ML-HSE06 hybrid DFT predicts that Rb3HMo2O8 (Fdd2, No. 43) has an estimated bandgap energy of 5.87 eV.
ML-HSE06 hybrid DFT gives CrPaOI2 (P-62m, No. 189) an estimated bandgap energy of 0.18 eV.
ML-HSE06 hybrid DFT gives CuSe6F2 (P-1, No. 2) an estimated bandgap energy of 1.46 eV.
ML-HSE06 hybrid DFT gives Ca3SnSe4 (Pmmm, No. 47) an estimated bandgap energy of 1.64 eV.